## triclinic Al2O2(TeO3) [P-1, no. 2]
ML-r2SCAN meta-GGA results
remark: without LO-TO splitting
highest zone-center phonon frequency: 879 cm⁻¹

## glassy silicon scandium titanium oxide (Sc/(Si+Sc+Ti) = 0.28, Ti/(Si+Sc+Ti) = 0.24)
an ML model of a learned potential results
density: 2.98 g/cm³

## monoclinic Mg5AlGa4Ni4 [Cm, no. 8]
ML-r2SCAN meta-GGA results
estimated band gap: 0.00 eV

## hexagonal LiGdO2 [P63/mmc, no. 194], Li_Gd + Gd_Li antisite pair, charge: 0
ML-r2SCAN meta-GGA results
energy to exchange two nearby atoms: 1.52 eV

## triclinic CuSiF6 [P-1, no. 2]
ML-r2SCAN meta-GGA results
formation energy: -2.81 eV per atom

## a-ZrO2–PdZr interface
ML-r2SCAN meta-GGA results
remark: a learned potential made the glass; this method failed a lab check
effective work function: 3.76 eV

## film of Hf5Sn3 on 4H-SiC(0001)
ML-r2SCAN meta-GGA results
interface energy: 1.58 J/m²

## Na6Li6HfZr2O12 [P-4m2], (103) surface
ML-r2SCAN meta-GGA results
ionization potential: 3.96 eV